Task: estimate the ML-r²SCAN result for Ga$_{5}$MgNi$_{2}$ [Immm].
Answer: estimated band gap with SOC 0.0 eV

Q: What does ML-HSE give for BiO$_{4}$Pa [I4$_{1}$/amd]?
A: The estimated band gap with SOC is 3.4 eV.

Task: estimate the ML-r²SCAN result for BiCs$_{2}$NO$_{8}$W [Ibca].
Answer: estimated band gap with SOC 3.5 eV

Q: What does ML-r²SCAN+rVV10 give for GaPtSb$_{2}$Sr$_{6}$ [I4mm]?
A: The estimated band gap with SOC is 0.0 eV.